Compound & Symmetry & Functional & Result \\
\hline
Al₄Bi₆S₅Te₁₀ & C2/c & ML-r2SCAN & effective mass of a hole (m*h) 0.88 mₑ \\
KLiBaH4 & Cmcm & ML-r2SCAN & effective mass of a hole (m*h) 1.08 mₑ \\
(NH4)3Ga2(AsO4)3 & C2/c & ML-r2SCAN & effective mass of a hole (m*h) 12.5 mₑ \\
CrGaLi₂O₄ & P2/m & ML-r2SCAN+U & effective mass of a hole (m*h) 3.8 mₑ \\
CoCs₃O₆Pr₂ & C2/m & ML-r2SCAN & effective mass of a hole (m*h) 8.4 mₑ \\
CaCd₂O₃ & Pmmn & ML-r2SCAN & effective mass of a hole (m*h) 1.21 mₑ \\
MgZnS2 & P1 & ML-r2SCAN+rVV10, averaged at 300 K & direction-averaged hole mass 1.39 mₑ \\
RbBa2I5 & Immm & ML-r2SCAN+rVV10 & effective mass of a hole (m*h) 1.91 mₑ \\
F₆IrLa & Fm3̄m & ML-r2SCAN & effective mass of a hole (m*h) 9.7 mₑ \\
RbVO2(SO4)·3H2O & P21 & ML-r2SCAN & effective mass of a hole (m*h) 22.3 mₑ \\
AcCsMnTe₃ & Cmcm & ML-r2SCAN+rVV10 & effective mass of a hole (m*h) 2.24 mₑ \\
F₂Na₂O₇Si₂ZnZr & P2₁/c & ML-r2SCAN & effective mass of a hole (m*h) 4.7 mₑ \\
S₄SnTe & P2/m & ML-r2SCAN+rVV10 & effective mass of a hole (m*h) 0.68 mₑ \\
Fe₁₀Ni₆O₂₁ & P4/mmm & ML-r2SCAN+U & effective mass of a hole (m*h) 2.02 mₑ \\
O₅PaRb₅ & C2/m & ML-r2SCAN & effective mass of a hole (m*h) 3.3 mₑ \\
O₆PtRb₂Se & P3̄m1 & ML-r2SCAN & effective mass of a hole (m*h) 5.5 mₑ \\